Rough figures, taken from calculations and perturbed at random

Formula; Space group; System; Functional; Remark; Result
m-HfO2; -; Sr on Hf's site next to interstitial Cu; approximate HSE06; -; transition level above valence band (+2/+1) 0.99 eV
wurtzite GaN; -; nearest-neighbor pair of a fluorine interstitial and a lithium atom occupying a gallium site; approximate HSE06; "Li_Ga–F_i(0) can rearrange into a lower defect; Li_Ga–F_i can rearrange into a lower defect"; 0/-1 thermodynamic level (from VBM) 0.79 eV
4H-SiC; P63mc; Si on C's site next to vanadium (V, which isn't a vacancy) on Si's site; approximate HSE06; -; ε(0/+1) − Ev 1.09 eV
HfZrO4; Pc; W occupying one Hf site paired with the V_O defect at nearest-neighbour distance, an ordered alloy; approximate HSE06; -; transition level for +4/+3 relative to the VBM 3.19 eV
diamond cubic Si; Fd-3m; Au_Si-Te_Si pair; approximate HSE06; at or just beyond a band edge in HSE06; thermodynamic charge transition level (+2/+1) from the valence band -0.25 eV
2H-WS2; -; vacancy left by a missing S atom with a single H interstitial as its nearest neighbour; approximate HSE06; -; 0/-1 level, VBM-referenced 0.86 eV
diamond; -; one H atom in an interstitial position next to an extra C atom between lattice sites; approximate HSE06; -; transition level above valence band (0/-1) 4 eV
β-Si3N4; -; first-neighbour pair formed by the Ti_Si substitutional defect and the N vacancy; approximate HSE06; -; transition level above valence band (+3/+1) 0.21 eV
alpha-Al2O3; R-3c; Ca in place of one Al atom next to N at an O site; approximate HSE06; "Ca_Al–N_O(+5) may not be converged; Ca_Al–N_O(+4) can rearrange into a lower defect; Ca_Al–N_O(+4) may not be converged; the host may rearrange around Ca_Al–N_O(+4)"; location of ε(+5/+4) above the valence band edge 0.34 eV
sinoite (Si2N2O); -; B substituting for Si directly beside a single Al atom replacing Si; approximate HSE06; -; +1/0 level relative to the VBM -0.37 eV
monoclinic ZrO2; -; F on O's site next to La on Zr's site; approximate HSE06; the host may rearrange around F_O–La_Zr(+2); transition level above valence band (+2/+1) 0.34 eV